# Estimates from a network trained on simulations for real and hypothetical materials

| Compound | Theory | Remark | E_form [eV per atom] |
|---|---|---|---|
| amorphous Si75Mg13Sc7Y5 oxide | ML-r²SCAN | a learned potential made the glass | -3.00 |
| Y0.4Si0.39Ti0.21O1.8 glass | ML-r²SCAN | a learned potential made the glass | -3.33 |
| silicon lanthanum oxynitride glass (La/(Si+La) = 0.12, N/(N+O) = 0.3) | ML-r²SCAN | a learned potential made the glass | -2.37 |
| lanthanum silicon oxynitride glass (Si/(La+Si) = 0.36, N/(N+O) = 0.38) | ML-r²SCAN | a learned potential made the glass | -2.63 |
| amorphous Cu11Ge14Se32S43 | ML-r2SCAN+D3 | a learned potential made the glass | -0.16 |
| Ga0.91Sc0.09O1.5 glass | ML-r²SCAN | a learned potential made the glass | -2.35 |
| Te0.12S0.88 glass | ML-r2SCAN+D3 | a learned potential made the glass | 0.06 |
| amorphous Y51Si40Mg9 oxide | ML-r²SCAN | a learned potential made the glass | -3.40 |
| silicon aluminum oxynitride glass (Al/(Si+Al) = 0.2, N/(N+O) = 0.38) | ML-r²SCAN | a learned potential made the glass | -2.14 |
| silicon strontium magnesium oxynitride glass (Sr/(Si+Sr+Mg) = 0.08, Mg/(Si+Sr+Mg) = 0.03, N/(N+O) = 0.4) | ML-r²SCAN | a learned potential made the glass | -2.12 |
| amorphous Ge17Si16Te67 | ML-r2SCAN+D3 | a learned potential made the glass | 0.05 |
| germanium scandium oxynitride glass (Sc/(Ge+Sc) = 0.04, N/(N+O) = 0.14) | ML-r²SCAN | a learned potential made the glass | -1.90 |
| amorphous Sb43Se57 | ML-r2SCAN+D3 | a learned potential made the glass | -0.17 |
| amorphous Si66Sc34 oxide | ML-r²SCAN | a learned potential made the glass | -3.14 |
| Sb0.15Te0.64S0.21 glass | ML-r2SCAN+D3 | a learned potential made the glass | 0.02 |
| Ge0.17Si0.19S0.64 glass | ML-r2SCAN+D3 | a learned potential made the glass | -0.47 |